# Learned estimates of DFT results for materials that may not exist (not calculations)

At the ML-r2SCAN level, Li<sub>4</sub>PH (I4<sub>1</sub>/a) shows an electron Fröhlich coupling constant of 1.05.
At the ML-r2SCAN+rVV10 and r2SCAN level, Sr<sub>3</sub>InAs<sub>3</sub> (Cmc2<sub>1</sub>) shows an electron Fröhlich coupling constant of 0.64.
At the ML-r2SCAN+rVV10 and r2SCAN level, Cs<sub>3</sub>Bi<sub>2</sub>Cl<sub>9</sub> (P-3m1) shows an electron Fröhlich coupling constant of 3.8.
At the ML-r2SCAN+rVV10 and r2SCAN level, BeF<sub>2</sub> (Ibam) shows an electron Fröhlich coupling constant of 2.36.
At the ML-r2SCAN level, AgGaO<sub>2</sub> (I-42d) shows an electron Fröhlich coupling constant of 1.01.
According to ML-r2SCAN, Li2Hf3P2PbO13 (Pca21) has an electron Fröhlich coupling constant of 5.2.
According to ML-r2SCAN, Mg<sub>4</sub>Zr<sub>2</sub>TiAg<sub>2</sub>S<sub>10</sub> (Pmmn) has an electron Fröhlich coupling constant of 1.57.
At the ML-r2SCAN+rVV10 and r2SCAN level, RbScCdTe<sub>3</sub> (Cmcm) shows an electron Fröhlich coupling constant of 2.08.
According to ML-r2SCAN+rVV10 and r2SCAN, BaMnTlCl<sub>5</sub> (P1) has an electron Fröhlich coupling constant of 8.0.
According to ML-r2SCAN, Na<sub>6</sub>Al<sub>4</sub>VBiS<sub>23</sub> (I4<sub>1</sub>/amd) has an electron Fröhlich coupling constant of 4.8.
At the ML-r2SCAN+rVV10 and r2SCAN level, MgCdZn2Te4 (I-42m) shows an electron Fröhlich coupling constant of 0.341.
According to ML-r2SCAN, KTa<sub>4</sub>N<sub>7</sub> (Pnma) has an electron Fröhlich coupling constant of 1.68.
At the ML-r2SCAN level, KCdHg<sub>2</sub>(BO<sub>3</sub>)<sub>2</sub>F (P-31c) shows an electron Fröhlich coupling constant of 2.77.
At the ML-r2SCAN+rVV10 and r2SCAN level, BaAg<sub>2</sub>SiSe<sub>3</sub>S (P1) shows an electron Fröhlich coupling constant of 1.03.
According to ML-r2SCAN, LaLi<sub>3</sub>S<sub>3</sub> (R-3) has an electron Fröhlich coupling constant of 2.80.
According to ML-r2SCAN, SeNF (P2<sub>1</sub>/c) has an electron Fröhlich coupling constant of 3.22.